Estimates from a network trained on simulations for real and hypothetical materials (not calculations).

We ran ML-r2SCAN+rVV10 with HSE06 band edges on a TaO2(100) [P42/mnm]/ZnSiAs2(110) [I-42d] Schottky contact (remark: this method failed a lab check) and found that its n-type Schottky barrier height is 1.08 eV.
When a SrPd5(0001) [P6/mmm]/AlSb(110) [F-43m] Schottky contact is calculated with ML-r2SCAN+rVV10 with HSE06 band edges (remark: this method failed a lab check), the n-type Schottky barrier height is 0.97 eV.
When a Cu(111) [Fm-3m]/NaI(100) [Fm-3m] Schottky contact is calculated with ML-r2SCAN+rVV10 with HSE06 band edges (remark: this method failed a lab check), the n-type Schottky barrier height is 1.77 eV.
When an YPt3(100) [Pm-3m]/PdP2O6(010) [Pmna] Schottky contact, coincidence cell 2 is calculated with ML-r2SCAN+rVV10 with HSE06 band edges (remark: this method failed a lab check), the n-type Schottky barrier height is 1.90 eV.
When an YGa2(10-11) [P6/mmm]/Sr3BiN(110) [Pm-3m] Schottky contact is calculated with ML-r2SCAN+rVV10 with HSE06 band edges (remark: this method failed a lab check), the n-type Schottky barrier height is 0.71 eV.
We ran ML-r2SCAN+rVV10 with HSE06 band edges on a Ti2GaC(0001) [P63/mmc]/BaSnO3(100) [Pm-3m] Schottky contact, coincidence cell 3 (remark: this method failed a lab check) and found that its n-type Schottky barrier height is -0.87 eV.
When a Ni2Si(001) [Pnma]/CaSc2O4(001) [Pnma] Schottky contact is calculated with ML-r2SCAN+rVV10 with HSE06 band edges (remark: this method failed a lab check), the n-type Schottky barrier height is 1.59 eV.
When a Cu3Au(100) [Pm-3m]/SiGe(110) [F-43m] Schottky contact is calculated with ML-r2SCAN+rVV10 with HSE06 band edges (remark: this method failed a lab check), the n-type Schottky barrier height is 0.82 eV.
We ran ML-r2SCAN+rVV10 with HSE06 band edges on a Sc3InN(110) [Pm-3m]/Ba5Sb4(001) [Cmce] Schottky contact (remark: this method failed a lab check) and found that its n-type Schottky barrier height is 0.16 eV.
We ran ML-r2SCAN+rVV10 with HSE06 band edges on a Hf(0001) [P63/mmc]/SrZnF4(101) [I41/a] Schottky contact (remark: this method failed a lab check) and found that its n-type Schottky barrier height is 1.17 eV.
We ran ML-r2SCAN+rVV10 with HSE06 band edges on Pm-3m LuMg(111) on P43212 ZnP2(001) (remark: this method failed a lab check) and found that its n-type Schottky barrier height is 0.68 eV.
We ran ML-r2SCAN+rVV10 with HSE06 band edges on P42/mnm IrO2(101) on P-3m1 BaMg2As2(0001) (remark: this method failed a lab check) and found that its n-type Schottky barrier height is 0.93 eV.
We ran ML-r2SCAN+rVV10 with HSE06 band edges on P42/mnm RuO2(110) on Pm-3m Mg3NF3(100) (remark: this method failed a lab check) and found that its n-type Schottky barrier height is 3.84 eV.
When an Al(100) [Fm-3m]/CsAuCl3(001) [I4/mmm] Schottky contact is calculated with ML-r2SCAN+rVV10 with HSE06 band edges (remark: this method failed a lab check), the n-type Schottky barrier height is 0.12 eV.
We ran ML-r2SCAN+rVV10 with HSE06 band edges on a ThSe(100) [Fm-3m]/BaCu4S3(010) [Cmcm] Schottky contact (remark: this method failed a lab check) and found that its n-type Schottky barrier height is -0.09 eV.
We ran ML-r2SCAN+rVV10 with HSE06 band edges on a CrB4(101) [Pnnm]/NdScO3(100) [Pnma] Schottky contact (remark: this method failed a lab check; 4f levels left out) and found that its n-type Schottky barrier height is 2.25 eV.